Estimates for ideal, clean interfaces

P63/mmc Nb4AlC3(0001) on Im-3m Cs(110) / ML-r2SCAN+rVV10 / ideal work of separation 0.87 J m⁻²
I4/mmm Rb2HgO2(101) on P-3m1 ThCu2P2(10-11) / ML-r2SCAN+rVV10 / ideal work of separation 1.53 J m⁻²
monoclinic niobium diarsenide (20$\bar{1}$)/orthorhombic barium iodide (101) interface / ML-r2SCAN+rVV10 (remark: this method failed a lab check: work of separation) / ideal work of separation 0.55 J m⁻²
Fm-3m Au(100) on P3121 BaZnO2(10-10) / ML-r2SCAN+rVV10 (remark: this method failed a lab check: work of separation) / ideal work of separation 1.16 J m⁻²
I41md NbP(001) on I4/mmm BaO2(001) / ML-r2SCAN+rVV10 (remark: this method failed a lab check: work of separation) / ideal work of separation 4.13 J m⁻²
hexagonal zirconium (0001)/bcc lithium (111) interface / ML-r2SCAN+rVV10 / ideal work of separation 1.78 J m⁻²
P63/mmc Ru(10-11) on P63/mmc Ti2AlN(0001) / ML-r2SCAN+rVV10 / ideal work of separation 6.37 J m⁻²
monoclinic Pt$_3$Si (10$\bar{1}$)/cubic Sc$_3$InN (110) interface / ML-r2SCAN+rVV10 / ideal work of separation 4 J m⁻²
Na(110) on Al2SiO5(001) (andalusite structure) / ML-r2SCAN+rVV10 (remark: this method failed a lab check: a work of adhesion's change between two substrates) / ideal work of separation 0.94 J m⁻²
nickel (001) on a rock salt-structured hafnium nitride (110) substrate / ML-r2SCAN+rVV10 (remark: this method has passed no lab check, and failed one on pairs that react) / ideal work of separation 4.02 J m⁻²
Ce(001) on MoN(10−11) (δ-MoN structure) / ML-r2SCAN+rVV10 (remark: this method has passed no lab check, and failed one on pairs that react) / ideal work of separation 3.59 J m⁻²
tetragonal Sr$_4$P$_2$O (101)/tetragonal tin dioxide (101) interface / ML-r2SCAN+rVV10 / ideal work of separation 1.76 J m⁻²
R-3 BaSnF6(11-20) on P-3m1 HfS2(0001) / ML-r2SCAN+rVV10 / ideal work of separation 0.23 J m⁻²
cubic niobium monoxide (100)/body-centered tetragonal indium (110) interface / ML-r2SCAN+rVV10 / ideal work of separation 2.32 J m⁻²
α-Ti$_2$Se (100)/tetragonal molybdenum disilicide (001) interface / ML-r2SCAN+rVV10 / ideal work of separation 2.91 J m⁻²
B2 TiRe (100)/cubic CoGa (110) interface / ML-r2SCAN+rVV10 / ideal work of separation 4.33 J m⁻²
monoclinic niobium ditelluride (20$\bar{1}$)/fcc gold (111) interface / ML-r2SCAN+rVV10 / ideal work of separation 0.93 J m⁻²
cadmium (0001) on a rutile-structured tin dioxide (110) substrate / ML-r2SCAN+rVV10 (remark: this method failed a lab check: a work of adhesion's change between two substrates) / ideal work of separation 1.1 J m⁻²
C15 LuIr$_2$ (110)/β-TeO$_3$ (01$\bar{1}$2) interface / ML-r2SCAN+rVV10 (remark: this method failed a lab check: work of separation) / ideal work of separation 4.92 J m⁻²
rhombohedral PdCoO$_2$ (01$\bar{1}$2)/hexagonal nickel antimonide (10$\bar{1}$1) interface / ML-r2SCAN+rVV10 / ideal work of separation 1.85 J m⁻²
Fm-3m RbI(100) on P42/nmc ZrO2(100) / ML-r2SCAN+rVV10 / ideal work of separation 0.63 J m⁻²
Fm-3m ZrN(100) on P-3m1 Cs2PtC2(11-20) / ML-r2SCAN+rVV10 (remark: this method failed a lab check: work of separation) / ideal work of separation 1 J m⁻²
hexagonal yttrium diboride (10$\bar{1}$0)/trigonal BaMg$_2$Bi$_2$ (0001) interface / ML-r2SCAN+rVV10 (remark: this method failed a lab check: work of separation) / ideal work of separation 2.08 J m⁻²
hexagonal LaZn$_5$ (0001)/hexagonal hafnium (0001) interface / ML-r2SCAN+rVV10 / ideal work of separation 3.89 J m⁻²
I4/mcm TiSb2(110) on Aea2 Si2CN4(100) / ML-r2SCAN+rVV10 (remark: this method failed a lab check: work of separation) / ideal work of separation 1.05 J m⁻²
cubic AuZn (110)/rhombohedral ZnPtF$_6$ (01$\bar{1}$2) interface / ML-r2SCAN+rVV10 (remark: this method failed a lab check: work of separation) / ideal work of separation 0.87 J m⁻²
calcium (111) on a Si-terminated FeSi-structured cobalt monosilicide (111) substrate / ML-r2SCAN+rVV10 (remark: this method has passed no lab check, and failed one on pairs that react) / ideal work of separation 2.61 J m⁻²
tin (100) on a rutile-structured magnesium fluoride (101) substrate / ML-r2SCAN+rVV10 (remark: this method failed a lab check: a work of adhesion's change between two substrates) / ideal work of separation 0.3 J m⁻²
Pm-3m LuPd(110) on Pm-3m Cu3Au(110) / ML-r2SCAN+rVV10 / ideal work of separation 3 J m⁻²
rhombohedral indium fluoride (10$\bar{1}$4)/columbite magnesium niobate (110) interface / ML-r2SCAN+rVV10 / ideal work of separation 1.48 J m⁻²
P3121 Se(10-10) on P3121 BeF2(10-11) / ML-r2SCAN+rVV10 / ideal work of separation 0.25 J m⁻²
P-3m1 CaCd2As2(0001) on F-43m AlP(111)A / ML-r2SCAN+rVV10 / ideal work of separation 0.9 J m⁻²